Neural-network predictions for known or invented materials (not first-principles results)

ML-r2SCAN predicts that RaCaTm4O8 in Pmc21 has a r2SCAN-calculated ε_inf of 3.97.
ML-r2SCANh predicts that ZnInAsSe in R3m has an electronic contribution to the dielectric constant of 8.3.